| Crystal | Theory | Remark | Electron barrier from the first layer into the second [eV] |
|---|---|---|---|
| In0.25Ga0.75As0.0625Sb0.9375/GaSb on InP(001) | ML-HSE06+SOC | this method failed a lab check | 0.20 |